# Values estimated by a neural network for possibly hypothetical materials

compound & method & remark & static relative permittivity \\
\hline
a-GeAsSbSe (atomic ratio Ge:As:Sb:Se = 21:13:16:50) & ML-r2SCAN meta-GGA & a learned potential made the glass & 16 \\
amorphous La40Hf39Al21 oxide & ML-r2SCAN meta-GGA & a learned potential made the glass & 20 \\
a-SbTeS (atomic ratio Sb:Te:S = 58:17:25) & ML-r2SCAN meta-GGA & a learned potential made the glass & 38 \\
a-Ti35.89Al0.73O44.36N19.01 & ML-r2SCAN meta-GGA & a learned potential made the glass & 35 \\